Compound; Symmetry; Case; Theory; IP [eV]
Cd2C3O8; C2/m; (31-1) surface, from the bulk band edges; ML-DFT (r2SCAN); 7.28
Li2AcTi2CrSeS7; P21/c; (11-3) facet, from the bulk band edges; ML-hybrid DFT (HSE06); 6.02
RaZrO3; Pnma; (100) surface, from the bulk band edges; ML-DFT (r2SCAN); 6.02
ZnGeSb2; I-42d; (110) facet, from the bulk band edges; ML-hybrid DFT (HSE06); 4.74